Machine-learning estimates, not calculations

At the estimated r²SCAN+rVV10 level, I-42d ZnGeP2(101) on Pmc21 AlInN2(100) [wurtzite (11-20)] shows a work of separation of 1.28 J/m².